At the ML-r²SCAN with hybrid band edges level, the P₂Zr₂O₉/Si interface (remark: a learned potential made the glass; this method failed a lab check) shows a ΔEc (barrier for electrons) of 2.17 eV.

At the ML-r²SCAN with hybrid band edges level, the Ta₀.₆Zn₀.₄O₁.₆₃N₀.₁₈/InGaAs₂ interface (remark: a learned potential made the glass; this method failed a lab check) shows a ΔEc (barrier for electrons) of 2.15 eV.

According to ML-r²SCAN with hybrid band edges, the Hf₀.₉Dy₀.₁O₁.₉₅/1L MoS₂ interface (remark: a learned potential made the glass; this method failed a lab check; 4f levels left out) has a ΔEc (barrier for electrons) of 2.49 eV.

According to ML-r²SCAN with hybrid band edges, amorphous ZrSiO4 on monolayer WS2 (remark: a learned potential made the glass; this method failed a lab check) has a ΔEc (barrier for electrons) of 1.77 eV.

At the ML-r²SCAN with hybrid band edges level, the NbDyO₄/4H-SiC interface (remark: a learned potential made the glass; this method failed a lab check; 4f levels left out) shows a ΔEc (barrier for electrons) of -0.25 eV.

At the ML-r²SCAN with hybrid band edges level, the Hf₀.₅Sc₀.₅O₁.₅N₀.₁₇/GaN interface (remark: a learned potential made the glass; this method failed a lab check) shows a ΔEc (barrier for electrons) of 1.53 eV.

At the ML-r²SCAN with hybrid band edges level, the SiO₀.₄₄N₁.₀₄/SiGe₃ interface (remark: a learned potential made the glass; this method failed a lab check) shows a ΔEc (barrier for electrons) of 2.77 eV.

According to ML-r²SCAN with hybrid band edges, amorphous SrO on Ge (remark: a learned potential made the glass; this method failed a lab check) has a ΔEc (barrier for electrons) of 1.66 eV.

According to ML-r²SCAN with hybrid band edges, the Hf₀.₆Ti₀.₄O₂/1L MoS₂ interface (remark: a learned potential made the glass; this method failed a lab check) has a ΔEc (barrier for electrons) of 1.32 eV.

At the ML-r²SCAN with hybrid band edges level, the SiO₂/4H-SiC interface (remark: a learned potential made the glass; this method failed a lab check) shows a ΔEc (barrier for electrons) of 3.11 eV.

According to ML-r²SCAN with hybrid band edges, amorphous Sr0.6Al0.4O1.2 on GaN (remark: a learned potential made the glass; this method failed a lab check) has a ΔEc (barrier for electrons) of 1.80 eV.

At the ML-r²SCAN with hybrid band edges level, the Mg₂Ta₂O₇/InP interface (remark: a learned potential made the glass; this method failed a lab check) shows a ΔEc (barrier for electrons) of 2.40 eV.

At the ML-r²SCAN with hybrid band edges level, the Zr₀.₈Hf₀.₂O₁.₄₅N₀.₃₆/SiGe₃ interface (remark: a learned potential made the glass; this method failed a lab check) shows a ΔEc (barrier for electrons) of 1.40 eV.

According to ML-r²SCAN with hybrid band edges, the Zn₂Ta₂O₇/4H-SiC interface (remark: a learned potential made the glass; this method failed a lab check) has a ΔEc (barrier for electrons) of 0.31 eV.

At the ML-r²SCAN with hybrid band edges level, amorphous Ga0.6Ta0.4O1.9 on GaN (remark: a learned potential made the glass; this method failed a lab check) shows a ΔEc (barrier for electrons) of 1.47 eV.

At the ML-r²SCAN with hybrid band edges level, the SrZrO₃/4H-SiC interface (remark: a learned potential made the glass; this method failed a lab check) shows a ΔEc (barrier for electrons) of 0.11 eV.

At the ML-r²SCAN with hybrid band edges level, amorphous AsTaO5 on monolayer WSe2 (remark: a learned potential made the glass; this method failed a lab check) shows a ΔEc (barrier for electrons) of 0.12 eV.

According to ML-r²SCAN with hybrid band edges, amorphous Nb0.9Hf0.1O2.45 on GaN (remark: a learned potential made the glass; this method failed a lab check) has a ΔEc (barrier for electrons) of 0.81 eV.

At the ML-r²SCAN with hybrid band edges level, amorphous Hf0.7Sc0.3O1.85 on monolayer WSe2 (remark: a learned potential made the glass; this method failed a lab check) shows a ΔEc (barrier for electrons) of 1.70 eV.

At the ML-r²SCAN with hybrid band edges level, the Sc₀.₈Mg₀.₂O₁.₄/SiGe₃ interface (remark: a learned potential made the glass; this method failed a lab check) shows a ΔEc (barrier for electrons) of 2.43 eV.

At the ML-r²SCAN with hybrid band edges level, the Nd₀.₉Ge₀.₁O₁.₅₅/SiGe₃ interface (remark: a learned potential made the glass; this method failed a lab check; 4f levels left out) shows a ΔEc (barrier for electrons) of 2.28 eV.

At the ML-r²SCAN with hybrid band edges level, the Zr₀.₈Tb₀.₂O₁.₉/1L MoTe₂ interface (remark: a learned potential made the glass; this method failed a lab check; 4f levels left out) shows a ΔEc (barrier for electrons) of 1.70 eV.

According to ML-r²SCAN with hybrid band edges, the Ti₀.₉Zn₀.₁S₁.₉/1L MoS₂ interface (remark: a learned potential made the glass; this method failed a lab check) has a ΔEc (barrier for electrons) of 0.54 eV.

According to ML-r²SCAN with hybrid band edges, the Al₀.₇La₀.₃O₁.₀₉N₀.₂₇/GaN interface (remark: a learned potential made the glass; this method failed a lab check) has a ΔEc (barrier for electrons) of 1.87 eV.